La2O2(TeO4) (space group C2/c, no. 15) was studied in ML-r2SCAN (remark: without LO-TO splitting), where its highest optical phonon frequency at Γ equals 771 cm⁻¹.
InAgSeS (space group Ima2, no. 46) was studied in ML-r2SCAN, where its compression modulus equals 52 GPa.
Mo(110) on PbWO4(101) (scheelite structure) was studied in ML-r2SCAN+rVV10 with HSE06 band edges, where its n-SBH equals 1.41 eV.
Within an ML model of the study of adsorption in HSE06 (starting from r2SCAN's structures), a (21-34) slab of TiCo8Cu6 (space group R-3, no. 148) is found to have a CH3 adsorption energy (HSE06) of 0.24 eV.
a GaN channel with an amorphous La0.8Hf0.2O1.6 dielectric was studied in ML-r2SCAN with hybrid band edges (remark: a learned potential made the glass; this method failed a lab check), where its ΔE_c (La0.8Hf0.2O1.6 relative to GaN) equals 1.79 eV.
MgGeAs2(110) (I-42d) on top of BaNiO3(11-20) (P63/mmc) was studied in ML-r2SCAN+rVV10 with HSE06 band edges, where its valence band offset ΔE_v (positive if lower in BaNiO3) equals 2.46 eV.
CaSb4In3 (space group P4/mmm) was studied in ML-r2SCAN, where its predicted bandgap equals 0.00 eV.
Within ML-r2SCAN and r2SCAN+rVV10, Ba3Ge3Te3Se4 (space group P1, no. 1) is found to have a high-frequency dielectric constant of 7.76.
Within ML-r2SCAN, TaNi2Ga on an InP(110) substrate is found to have an interface energy of 0.70 J/m².
Within ML-r2SCAN, a (100) slab of Ca2Si2Se6 (space group P21/c, no. 14) (from the bulk band edges) is found to have an ionization potential of 5.73 eV.
Te7H6INO2 (space group P-1, no. 2) was studied in ML-r2SCAN+rVV10, where its average electron effective mass equals 0.59 m0.
Within ML-DD-RSH-CAM, Ag vacancy in SrCaAgBi (space group F-43m) (remark: further charges may be stable) is found to have a (+/0) thermodynamic transition level above the valence band edge of 0.12 eV.
Within ML-HSE06, a (110) slab of Bi2CuScSe5 (space group Cmc21, no. 36) (from the bulk band edges) is found to have an ionization potential of 5.36 eV.
zinc antimony nitride (Zn2SbN3) (space group Cmc21, no. 36) was studied in ML-r2SCAN, where its average LTC at 300 K excluding isotope scattering, from r2SCAN Boltzmann transport calculations equals 39 W/m-K.
Ca2VIrN2 (space group Pmmm, no. 47) was studied in ML-r2SCAN, where its ΔE_f equals -1.03 eV per atom.
Within ML-r2SCAN, CsSc2Cl7O6 (space group P-1) is found to have an average electron effective mass of 6.2 m0.